Surrogate-model predictions

ML-estimated r2SCAN+rVV10 predicts that cubic Mo₃Ga (100) with a cubic VH₂ (111) overlayer has an interfacial work of separation of 3.15 J m⁻².
ML-estimated r2SCAN+rVV10 gives monoclinic HfSe₃ (101) with a tetragonal SmSF (001) overlayer an interfacial work of separation of 0.48 J m⁻².
ML-estimated r2SCAN+rVV10 gives tetragonal SnO₂ (110) with a cubic CoSi₂ (110) overlayer (remark: this method failed a lab check: work of separation) an interfacial work of separation of 2.1 J m⁻².
ML-estimated r2SCAN+rVV10 predicts that cubic TiW (100) [bcc (100)] with a cubic TiRe (110) overlayer has an interfacial work of separation of 4.82 J m⁻².
ML-estimated r2SCAN+rVV10 gives I4/mmm Rb2HgO2(001) on P42/mnm GeO2(100) an interfacial work of separation of 0.31 J m⁻².
ML-estimated r2SCAN+rVV10 predicts that cubic Ta (100) with a cubic RhSi (100) overlayer has an interfacial work of separation of 4.38 J m⁻².
ML-estimated r2SCAN+rVV10 predicts that P63mc BeO(0001)A on R-3m Sr3V2O8(0001) has an interfacial work of separation of 2.32 J m⁻².
ML-estimated r2SCAN+rVV10 predicts that hexagonal SrAs (10-10) with a cubic CuI (110) overlayer has an interfacial work of separation of 0.82 J m⁻².
ML-estimated r2SCAN+rVV10 gives R-3 BaSnF6(11-20) on P63/mmc MoTe2(0001) an interfacial work of separation of 0.28 J m⁻².
ML-estimated r2SCAN+rVV10 gives tetragonal TiAl (101) with a hexagonal Tb (10-10) overlayer an interfacial work of separation of 2.67 J m⁻².
ML-estimated r2SCAN+rVV10 gives tetragonal NdOBr (001) with a cubic TiN (100) overlayer (remark: this method failed a lab check: work of separation) an interfacial work of separation of 0.46 J m⁻².
ML-estimated r2SCAN+rVV10 gives CuAu (101) deposited on valentinite-type Sb₂O₃ (100) (remark: this method failed a lab check: a work of adhesion's change between two substrates) an interfacial work of separation of 0.47 J m⁻².
ML-estimated r2SCAN+rVV10 predicts that orthorhombic CaCl₂ (100) with a monoclinic TaSb₂ (20-1) overlayer (remark: this method failed a lab check: work of separation) has an interfacial work of separation of 0.2 J m⁻².
ML-estimated r2SCAN+rVV10 predicts that orthorhombic ZnCl₂ (010) with a cubic TiPtGe (110) overlayer has an interfacial work of separation of 1.39 J m⁻².
ML-estimated r2SCAN+rVV10 gives tetragonal AgAlSe₂ (101) with a cubic Cu (111) overlayer (remark: this method failed a lab check: work of separation) an interfacial work of separation of 1.38 J m⁻².
ML-estimated r2SCAN+rVV10 predicts that orthorhombic AlGaN₂ (110) [wurtzite (10-10)] with a cubic Rh (111) overlayer (remark: this method failed a lab check: work of separation) has an interfacial work of separation of 2.67 J m⁻².
ML-estimated r2SCAN+rVV10 gives orthorhombic FeP₂ (010) with an orthorhombic Y₄C₅ (010) overlayer (remark: this method failed a lab check: work of separation) an interfacial work of separation of 1.96 J m⁻².
ML-estimated r2SCAN+rVV10 gives rhombohedral NiS (02-21) with an orthorhombic W₂C (010) overlayer an interfacial work of separation of 3.35 J m⁻².
ML-estimated r2SCAN+rVV10 predicts that cubic ThRh₃ (111) with a cubic NdSe (100) overlayer has an interfacial work of separation of 2.29 J m⁻².
ML-estimated r2SCAN+rVV10 predicts that C2/m TiO(201) on Fm-3m CsF(100) (remark: this method failed a lab check: work of separation) has an interfacial work of separation of 1.21 J m⁻².
ML-estimated r2SCAN+rVV10 gives Pb(001) on Al2O3(0001) (corundum structure) (remark: this method failed a lab check: a work of adhesion's change between two substrates) an interfacial work of separation of 0.55 J m⁻².
ML-estimated r2SCAN+rVV10 predicts that orthorhombic YGe (001) with a cubic YSe (100) overlayer has an interfacial work of separation of 1.22 J m⁻².
ML-estimated r2SCAN+rVV10 gives Mg (0001) deposited on thortveitite-type Y₂Si₂O₇ (111) (remark: this method failed a lab check: a work of adhesion's change between two substrates) an interfacial work of separation of 0.68 J m⁻².
ML-estimated r2SCAN+rVV10 gives cubic MgO (100) with a rhombohedral AlF₃ (01-12) overlayer an interfacial work of separation of 0.42 J m⁻².